Estimates for ideal, clean interfaces

ML-estimated r2SCAN+rVV10 run on indium disilicate (010)/yttrium orthoaluminate (001) junction finished: ideal work of separation = 1.78 J m-2
ML-estimated r2SCAN+rVV10 run on diiridium phosphide (110)/neodymium monoselenide (100) junction finished: ideal work of separation = 2.37 J m-2
ML-estimated r2SCAN+rVV10 run on rubidium iodide (110)/cuprous oxide (110) junction finished: ideal work of separation = 0.8 J m-2
ML-estimated r2SCAN+rVV10 run on Ti2AlC(0001)/La2TiO5(100) junction (remark: this method failed a lab check: work of separation) finished: ideal work of separation = 2.52 J m-2
ML-estimated r2SCAN+rVV10 run on titanium aluminide (001)/SrCuAs(0001) junction (remark: this method failed a lab check: work of separation) finished: ideal work of separation = 0.96 J m-2
ML-estimated r2SCAN+rVV10 run on Pm-3m Ti3AlN(100) on I-4 Zr3Te(100) finished: ideal work of separation = 2.96 J m-2
ML-estimated r2SCAN+rVV10 run on fcc cobalt(100)/hexagonal cadmium selenide (10-10) junction (remark: this method failed a lab check: work of separation) finished: ideal work of separation = 1.5 J m-2
ML-estimated r2SCAN+rVV10 run on Pm-3m YbIn(111) on Pm-3m YbPd(110) finished: ideal work of separation = 2.11 J m-2